Surrogate-model predictions

ML-estimated HSE06 run on gallium(III) nitride, Li at an interstitial site neighboring a missing Ga atom finished: E_bind (neutral pair from neutral constituents, energy cost of separating the pair) = 3.62 eV
ML-estimated HSE06 run on zinc-blende InP (space group F-43m), As on In's site next to interstitial N finished: E_bind ((As_In–Nᵢ)× formed from As_In× + Nᵢ×, energy cost of separating the pair) = 1.08 eV
surrogate HSE06 run on zinc-blende SiGe, P on the Si site neighboring Be on the Si site, chemically ordered alloy finished: E_bind ((Be_Si–P_Si)′ formed from Be_Si′′ + P_Si•, energy cost of separating the pair) = 0.58 eV
ML-estimated HSE06 run on c-boron nitride, K at an interstitial site neighboring O on the N site finished: E_bind ((O_N–Kᵢ)•• formed from O_N• + Kᵢ•, energy cost of separating the pair) = -1 eV
ML-HSE06 run on gallium(III) phosphide, missing P atom neighboring Se on the P site finished: E_bind (neutral pair from neutral constituents, energy cost of separating the pair) = 1.85 eV
surrogate HSE06 run on monoclinic hafnia, H at an interstitial site neighboring Fe on the Hf site (remark: shallow levels aren't counted) finished: (2+/1+) CTL above the VBM = 0.35 eV
ML-estimated r2SCAN run on Y3Al5O12 (space group Ia-3d), W migration by the interstitial mechanism, garnet, charge +1 finished: migration barrier = 1.29 eV
estimated HSE06 run on germanium, Cr at an interstitial site neighboring Si at a substitutional site finished: E_bind ((Si_Ge–Crᵢ)•• formed from Si_Ge× + Crᵢ••, energy cost of separating the pair) = 0.02 eV
ML-estimated HSE06 run on bulk 2H-tungsten diselenide (space group P6₃/mmc, no. 194), interstitial Ge (Geᵢ) diffusion, neutral charge state finished: migration barrier = 1.02 eV
ML-HSE06 run on cubic BAs (space group F-43m), Ba on B's site next to Hf on B's site (remark: shallow levels aren't counted) finished: (2+/1+) CTL below the CBM = 1.5 eV
surrogate HSE06 run on wurtzite beryllia, Be interstitial neighboring C on the O site finished: E_bind ((C_O–Beᵢ)′′ formed from C_O′′ + Beᵢ×, energy cost of separating the pair) = 1.29 eV
ML-HSE06 run on anatase titania (space group I4₁/amd, no. 141), Br–vacancy pair moving on the O sublattice, 3+ charge state finished: migration barrier = 2.07 eV
estimated r2SCAN run on fluorite-type nickel disilicide (space group Fm3̄m, no. 225), interstitial F (Fᵢ) diffusion finished: migration barrier = 0.69 eV
ML-predicted HSE06 run on antiferrodistortive STO, Li at an interstitial site neighboring Ca on the Ti site (remark: shallow levels aren't counted) finished: (1+/1−) CTL below the CBM = 2.58 eV
estimated HSE06 run on aluminum nitride, Be at an interstitial site neighboring Sc on the Al site (remark: shallow levels aren't counted) finished: (2+/0) CTL above the VBM = 3.75 eV
surrogate HSE06 run on SnO (space group P4/nmm), K migration by the interstitial mechanism, tetragonal, charge +1 finished: migration barrier = 0.57 eV
ML-HSE06 run on monoclinic zirconium dioxide (space group P2₁/c, no. 14), Mn on the Zr site neighboring La on the Zr site finished: E_bind ((La_Zr–Mn_Zr)′ formed from La_Zr′ + Mn_Zr×, energy cost of separating the pair) = 0.32 eV
estimated HSE06 run on 2H-MoS2 (space group P63/mmc), C on Mo's site next to Zr on Mo's site (remark: shallow levels aren't counted) finished: (2−/3−) CTL above the VBM = 1.2 eV
surrogate r2SCAN run on SiC (space group P63mc), As migration by the vacancy mechanism, 4H, on C's site, paired with a vacancy of C, charge +2 finished: migration barrier = 5.3 eV
ML-predicted HSE06 run on hexagonal lanthana (space group P3̄m1, no. 164), As–vacancy pair moving on the La sublattice, 1- charge state finished: migration barrier = 2.28 eV
ML-estimated HSE06 run on InGaZnO4 (space group P2/m), Se on O's site next to Sn on Ga's site, an ordered alloy finished: E_bind ((Se_O–Sn_Ga)•• formed from Se_O• + Sn_Ga•, energy cost of separating the pair) = -0.5 eV
ML-predicted HSE06 run on MgO (space group Fm-3m), La on Mg's site next to interstitial Fe (remark: shallow levels aren't counted) finished: (4+/3+) CTL above the VBM = 0.86 eV
surrogate HSE06 run on HZO (space group Pc, no. 7), Mn on the Hf site neighboring Mg on the Hf site, chemically ordered alloy finished: E_bind ((Mg_Hf–Mn_Hf)′′ formed from Mg_Hf′′ + Mn_Hf×, energy cost of separating the pair) = 0.17 eV
ML-r2SCAN run on α-quartz germania (space group P3₁21, no. 152), Se–vacancy pair moving on the O sublattice, neutral charge state finished: migration barrier = 3.48 eV